Values estimated by a neural network for real and hypothetical materials (not simulated directly):

tetragonal ZrFe₂B₂ (space group No. 139), (110) surface; ML-r2SCAN; work function 3.92 eV
tetragonal PbAl₂S₄ (space group No. 97), at a temperature of 300 K; ML-r2SCAN; isotopically pure lattice thermal conductivity 1.32 W/(m K)
trigonal AlMo₃N₅ (space group No. 162), neutral N vacancy, N-rich growth conditions; ML-r2SCAN; formation energy 1.88 eV
tetragonal Y₇Pd₃₅Te₁₂ (space group No. 139); ML-r2SCAN; predicted band gap 0.00 eV
cubic Fe₂CoCu (space group No. 225), (210) surface; ML-r2SCAN; surface energy 2.39 J/m2
tetragonal Hg₄SiO₄ (space group No. 114); ML-DD-r²SCANH with spin-orbit coupling; predicted band gap 2.64 eV
monoclinic Ag₃TaCu₃S₄ (space group No. 5), neutral S vacancy, S-rich growth conditions; ML-r2SCAN; formation energy 2.50 eV
tetragonal K₂BeBr₄ (space group No. 129); ML-r²SCAN+rVV10; bulk modulus 18.2 GPa